{"compound": "sodium rhenium oxide (Na5ReO6)", "space_group": "No. 12", "method": "ML-r²SCAN", "electron effective mass m* [mₑ]": 2.19}
{"compound": "La2YGa3O9", "space_group": "P3c1", "method": "ML-r²SCAN", "electron effective mass m* [mₑ]": 0.44}
{"compound": "Cs2Cd2Te2S", "space_group": "C2/m", "method": "ML-r2SCAN+rVV10", "electron effective mass m* [mₑ]": 0.28}
{"compound": "zinc tungsten molybdenum oxide (Zn2WMoO6)", "space_group": "No. 1", "method": "ML-r2SCAN+U", "electron effective mass m* [mₑ]": 1.51}
{"compound": "Na8CaYFe4O13", "space_group": "No. 31", "method": "ML-r2SCAN+U", "electron effective mass m* [mₑ]": 6.7}
{"compound": "yttrium mercury ruthenium oxide (Y2HgRuO6)", "space_group": "No. 148", "method": "ML-r²SCAN", "electron effective mass m* [mₑ]": 3.1}
{"compound": "La3Al5Fe7O21", "space_group": "P-3c1", "method": "ML-r2SCAN+U", "electron effective mass m* [mₑ]": 9.3}
{"compound": "Rb2H2V2O7", "space_group": "C2/c", "method": "ML-r²SCAN", "electron effective mass m* [mₑ]": 9.3}
{"compound": "WO3N2H4", "space_group": "No. 14", "method": "ML-r2SCAN+U", "electron effective mass m* [mₑ]": 2.32}
{"compound": "titanium tin oxide (TiSnO4)", "space_group": "No. 35", "method": "ML-r²SCAN", "electron effective mass m* [mₑ]": 1.13}
{"compound": "samarium zirconium oxide (Sm2ZrO5)", "space_group": "No. 62", "method": "ML-r²SCAN", "electron effective mass m* [mₑ]": 0.93}
{"compound": "Cd(TeCN)Cl", "space_group": "No. 62", "method": "ML-r²SCAN", "electron effective mass m* [mₑ]": 1.09}
{"compound": "Y8TlIn7Te10S10", "space_group": "P-1", "method": "ML-r2SCAN+rVV10", "electron effective mass m* [mₑ]": 0.67}
{"compound": "Sr9B8O7N12", "space_group": "No. 6", "method": "ML-r2SCAN+rVV10", "electron effective mass m* [mₑ]": 1.90}
{"compound": "C7H10ClN3O3S", "space_group": "No. 2", "method": "ML-r2SCAN+rVV10", "electron effective mass m* [mₑ]": 7.1}
{"compound": "rubidium calcium fluoride (Rb6CaF8)", "space_group": "No. 225", "method": "ML-r²SCAN", "electron effective mass m* [mₑ]": 0.55}
{"compound": "sodium silver iron fluoride (NaAg2FeF6)", "space_group": "No. 146", "method": "ML-r2SCAN+U", "electron effective mass m* [mₑ]": 23.5}
{"compound": "sodium gadolinium silver telluride (NaGd2Ag3Te5)", "space_group": "No. 63", "method": "ML-r2SCAN+rVV10", "electron effective mass m* [mₑ]": 0.95}
{"compound": "C14H15BrN2O2", "space_group": "No. 5", "method": "ML-r2SCAN+rVV10", "electron effective mass m* [mₑ]": 6.3}
{"compound": "CoMo2Zn3(PO4)6", "space_group": "No. 1", "method": "ML-r2SCAN+U", "electron effective mass m* [mₑ]": 22.9}
{"compound": "indium gallium aluminum phosphide (In2GaAlP4)", "space_group": "No. 121", "method": "ML-r²SCAN", "electron effective mass m* [mₑ]": 0.253}
{"compound": "platinum iridium bromide (PtIrBr7)", "space_group": "No. 14", "method": "ML-r2SCAN+rVV10", "electron effective mass m* [mₑ]": 2.41}
{"compound": "Ba3PbZr2O9", "space_group": "P-3m1", "method": "ML-r²SCAN", "electron effective mass m* [mₑ]": 0.64}
{"compound": "lithium yttrium bismuth fluoride (Li4Y3BiF16)", "space_group": "No. 81", "method": "ML-r²SCAN", "electron effective mass m* [mₑ]": 5.4}